Surrogate-model predictions for possibly hypothetical materials (not simulated directly).

Formula, Space group, Case, Theory, Remark, Result
Ir(111)/AlPO4(10−12) (berlinite type) interface, -, -, ML-r²SCAN+rVV10 with HSE06 band edges, -, barrier height Φ_Bn 3.35 eV
AgMg2InS4, I-42m, silver-site strontium, ML-HSE06, further charges may be stable, charge-state transition level (+1/0) referenced to the VBM 2.76 eV
CuMnGaS3(010) surface, Cm, -, ML-PBEsol, -, specific surface energy 0.53 J/m2
LiLaNiSn, F-43m, "Sn and La on each other's sites, charge: 0", ML-r2SCAN, -, total energy change on exchanging the positions of two nearby atoms 3.06 eV
"KTaO3/Na0.5K0.5TaO3 heterostructure, strained to SrTiO3 (001)", -, -, an ML model of a dielectric-dependent hybrid + SOC, this method failed a lab check, conduction-band offset (K0.5Na0.5TaO3 minus KTaO3) 0.19 eV
a-Zn0.6Si0.4O1.02N0.25/InGaAs2 interface, -, -, ML-r²SCAN with hybrid band edges, a learned potential made the glass; this method failed a lab check, conduction band discontinuity (Zn0.6Si0.4O1.02N0.25 relative to InGaAs2) 1.86 eV
MnPtUO6, C2/c, -, ML-r²SCAN+U, -, E_f -2.13 eV/atom
"KNbO3/CaSn0.25Zr0.75O3 heterostructure, strained to SrTiO3 (001)", -, -, an ML model of a dielectric-dependent hybrid + SOC, this method failed a lab check, valence-band offset (KNbO3 minus CaZr0.75Sn0.25O3) 0.41 eV